Machine-learning estimates, not calculations

With ML-estimated HSE, we obtain for lutetium at the aluminum position paired with nitrogen at the oxygen position in alpha-Al2O3 (remark: shallow levels aren't counted) a (+3/+1) level relative to the valence band maximum of 1.1 eV.
With ML-predicted HSE, we obtain for manganese at the gallium position paired with interstitial nickel in hexagonal GaN (remark: shallow levels aren't counted) a (0/-1) level relative to the valence band maximum of 2.6 eV.